# Properties predicted by machine learning (not simulated directly)

Crystal  Space group  Theory  Enthalpy of formation [eV atom⁻¹]
BaTe2Ge  Pnma  ML-r2SCAN  -1.03